# Learned estimates of DFT results for possibly hypothetical materials

[ML-r²SCAN] SiTi4Sn3O16 (Pc), (010) surface: VBM depth below vacuum = 7.8 eV
[ML-r²SCAN] Fr₂Pt₃Se₈ (C2/m), (201̄) surface: VBM depth below vacuum = 4.1 eV
[ML-r²SCAN+U+rVV10] KVTeO₆ (Cc), (100) surface: VBM depth below vacuum = 6.4 eV
[ML-r²SCAN+rVV10] C₈H₉N₃S (P2₁), (101) surface: VBM depth below vacuum = 5.4 eV
[ML-r²SCAN] Ca₂ZnBO₃(PO₄) (P2₁), (101) surface: VBM depth below vacuum = 5.9 eV
[ML-r²SCAN] HoTeSe (P1̄), (011) surface (remark: 4f levels left out): VBM depth below vacuum = 5.6 eV
[ML-r²SCAN] Cs2IrO3 (Immm), (001) surface: VBM depth below vacuum = 1.8 eV
[ML-r²SCAN] NaBTiO₄ (I4̄), (101) surface: VBM depth below vacuum = 6.7 eV